Approximate values: calculated results with some random noise added.

With approximate r2SCAN (VASP, relaxed, k points: 4), the ΔΦ$_{Bn}$ for the P-for-Si substitution in layer 1 of a-Ti$_{0.50}$Si$_{0.50}$/Si interface sample 11 (site 3, NN: 6 Ti + 2 Si) is about 0.1 eV.
The ΔΦ$_{Bn}$ obtained with approximate HSE06+SOC for substitutional P on Si site 21, coordinated by 6 Ti, 1 Ge and 1 Si, in the amorphous layer at the Ti$_{0.50}$(Si,Ge)0.50/Si$_{0.5}$Ge$_{0.5}$ interface (wide sample 3) is -0.1 eV.
Approximate HSE06+SOC puts the ΔΦ$_{Bn}$ for the As_Ge substitutional defect with 1 Ti, 2 Ge and 1 Si nearest neighbors at site 3 in plane 1 of Si$_{0.5}$Ge$_{0.5}$/a-Ti$_{0.33}$(Si,Ge)0.67 interface sample 2 at about -0.2 eV.
Approximate r2SCAN (VASP, unrelaxed, cells: 4) ΔΦ$_{Bn}$ for the boron impurity occupying silicon site 2 in plane 5, surrounded by 4 Si, at an amorphous Ti$_{0.50}$Si$_{0.50}$ contact on silicon (sample 5): 1.0 eV.
For sample 1 of the junction between amorphous Ti$_{0.50}$Ge$_{0.50}$ and the underlying Ge with one As atom in an interstice of the film (site 1, coordination shell of 3 Ti and 5 Ge), the ΔΦ$_{Bn}$ at the approximate r2SCAN (VASP, unrelaxed, k points: 4) level of theory is about -0.1 eV.
We consider In for Ge in plane 1 (site 3, with 2 Ge and 2 Si as neighbours) at a contact of amorphous Ti0.50(Si,Ge)0.50 on Si0.5Ge0.5, sample 7, for which the approximate r2SCAN (VASP, relaxed, force limit: 0.01, spin orbit: False) ΔΦ$_{Bn}$ is 0.3 eV.
Property: ΔΦ$_{Bn}$; system: the B-for-Si substitution in layer 1 of a-Ti$_{0.50}$Si$_{0.50}$/Si interface sample 14 (site 3, NN: 4 Ti + 2 Si); approximate r2SCAN (VASP, relaxed) value: 0.1 eV.
For As for Si in plane 1 (site 4, with 3 Ti and 3 Si as neighbours) at a contact of amorphous Ti0.50Si0.50 on Si, wide sample 1, the ΔΦ$_{Bn}$ at the approximate r2SCAN (VASP, relaxed) level of theory is about 0.0 eV.
The value we adopt for the approximate r2SCAN (VASP, relaxed, cells: 2, spin orbit: False) ΔΦ$_{Bn}$ of the Sb-for-Si substitution in layer 2 of a-Co$_{0.50}$Si$_{0.50}$/Si interface sample 2 (site 4, NN: 1 Co + 4 Si) is about -0.3 eV.
For the ΔΦ$_{Bn}$ for Si-site Sn at the junction of amorphous Ti$_{0.50}$(Si,Ge)0.50 with Si$_{0.5}$Ge$_{0.5}$ (sample no. 13, layer 3, site no. 1, local environment: 1 Ge, 3 Si), the approximate r2SCAN (Ansatz, on VASP's structure, force limit: 0.01, spin orbit: False) value is about 0.0 eV.
In the approximate HSE06+SOC description of the P-for-Si substitution in layer 2 of a-Ti$_{0.33}$Si$_{0.67}$/Si interface sample 2 (site 4, NN: 1 Ti + 4 Si), the ΔΦ$_{Bn}$ is about -0.23 eV.
Density functional theory with approximate r2SCAN (VASP, unrelaxed, cells: 2, k points: 2) puts the ΔΦ$_{Bn}$ for P for Si in plane 1 (site 3, with 4 Ti and 2 Si as neighbours) at a contact of amorphous Ti0.50(Si,Ge)0.50 on Si0.5Ge0.5, sample 6 at -0.15 eV.
The approximate r2SCAN (VASP, unrelaxed, k points: 8) result for the ΔΦ$_{Bn}$ of As substituting for Ge in plane 4 (site 3, 1 Ge and 3 Si neighbors) at the a-Ti$_{0.50}$(Si,Ge)0.50/Si$_{0.5}$Ge$_{0.5}$ interface, sample 2 is about -0.29 eV.
The approximate r2SCAN (VASP, relaxed) functional places the ΔΦ$_{Bn}$ for Se substituting for Ge in an amorphous Ti$_{0.50}$(Si,Ge)0.50 contact film on Si$_{0.5}$Ge$_{0.5}$ (sample 22, site 3, 4 Ti and 2 Si neighbors) at about -0.2 eV.
